Estimates from a network trained on simulations for materials that may not exist (not simulated directly):

ML-r²SCAN with HSE06 band edges run on TaPd₃/GaN(10-10) stack (remark: this method failed a lab check) finished: electron barrier height = 0.8 eV
ML-r²SCAN with HSE06 band edges run on CoSi₂/GaN(0001) stack (remark: this method failed a lab check) finished: electron barrier height = 0.6 eV
ML-r²SCAN with HSE06 band edges run on RhO₂/O-terminated diamond(001) stack (remark: this method failed a lab check) finished: electron barrier height = 3.1 eV
ML-r²SCAN with HSE06 band edges run on NiSb2 on F-terminated diamond(110) (remark: this method failed a lab check) finished: electron barrier height = 1.1 eV
ML-r²SCAN with HSE06 band edges run on Zr3In on c-BN(110) (remark: this method failed a lab check) finished: electron barrier height = 3.2 eV
ML-r²SCAN with HSE06 band edges run on ScIr/GaAs(110) stack (remark: this method failed a lab check) finished: electron barrier height = 0.4 eV
ML-r²SCAN with HSE06 band edges run on LaC2 on Si(111), with segregated Ti (remark: this method failed a lab check) finished: electron barrier height = 0.3 eV
ML-r²SCAN with HSE06 band edges run on Ti₅Si₃/GaN(10-10) stack (remark: this method failed a lab check) finished: electron barrier height = 0.7 eV
ML-r²SCAN with HSE06 band edges run on Ti₂Cu₃/c-BN(001) stack (remark: this method failed a lab check) finished: electron barrier height = 3.1 eV
ML-r²SCAN with HSE06 band edges run on Y5Si3 on Ge(001) (remark: this method failed a lab check) finished: electron barrier height = 0.3 eV
ML-r²SCAN with HSE06 band edges run on TiSi₂/GaN(000-1) stack (remark: this method failed a lab check) finished: electron barrier height = 0.6 eV
ML-r²SCAN with HSE06 band edges run on Gd₃Si₅/O-terminated diamond(111) stack (remark: this method failed a lab check; 4f levels left out) finished: electron barrier height = 3.0 eV